amorphous Cu70Co12B10P8
functional: ML-r²SCAN
remark: a learned potential made the glass
density: 8.18 g/cm³